Properties predicted by machine learning:

hexagonal AuAg3In2La4Sr [No. 187] / ML-r2SCAN / plasmonic quality −ε1/ε2 at 633 nm: 0.35
rhombohedral Al8LiBa3 [No. 160] / ML-r2SCAN / plasmonic quality −ε1/ε2 at 633 nm: 0.38
CsLi2Au4 [P4/mmm] / ML-r2SCAN / plasmonic quality −ε1/ε2 at 633 nm: 0.33
tetragonal GaRh4Sr2Ge3 [No. 115] / ML-r2SCAN / plasmonic quality −ε1/ε2 at 633 nm: 0.43
monoclinic ZnAgY [No. 12] / ML-r2SCAN / plasmonic quality −ε1/ε2 at 633 nm: 0.86
tetragonal AuPd2Ba4 [No. 122] / ML-r2SCAN / plasmonic quality −ε1/ε2 at 633 nm: 0.24
orthorhombic Ga2Ni5La [No. 71] / ML-r2SCAN / plasmonic quality −ε1/ε2 at 633 nm: 0.46
tetragonal PtAl4Au3Ca2 [No. 115] / ML-r2SCAN / plasmonic quality −ε1/ε2 at 633 nm: 0.94
Y2Pt3Si [Pmm2] / ML-r2SCAN / plasmonic quality −ε1/ε2 at 633 nm: 0.31
orthorhombic Sn2Pd5Co [No. 55] / ML-r2SCAN / plasmonic quality −ε1/ε2 at 633 nm: 0.35
triclinic In3Ag5 [No. 1] / ML-r2SCAN / plasmonic quality −ε1/ε2 at 633 nm: 1.40
hexagonal Zn2Ba [No. 194] / ML-r2SCAN / plasmonic quality −ε1/ε2 at 633 nm: 0.14
tetragonal Sn2Al5B [No. 140] / ML-r2SCAN / plasmonic quality −ε1/ε2 at 633 nm: 0.72
hexagonal WBi4C2O [No. 187] / ML-r2SCAN / plasmonic quality −ε1/ε2 at 633 nm: 0.19
hexagonal Pt3Pd2Nd [No. 191] / ML-r2SCAN / plasmonic quality −ε1/ε2 at 633 nm: 0.34
rhombohedral Zn2AuRh [No. 166] / ML-r2SCAN / plasmonic quality −ε1/ε2 at 633 nm: 0.28